ML-HSE06 predicts that Ba3RaSb2O9 [P-1] has a refractive index of 1.87.
ML-r2SCAN, of the electrons alone, at long wavelengths predicts that BaGa2Si2O8 [P21/c] has a refractive index of 1.632.
ML-r2SCAN gives Cs2CdV2O6F2 [Cm] a refractive index of 1.76.
ML-HSE06 gives ordered K0.5Li0.5Ca2AlO4 [C2] a refractive index of 1.72.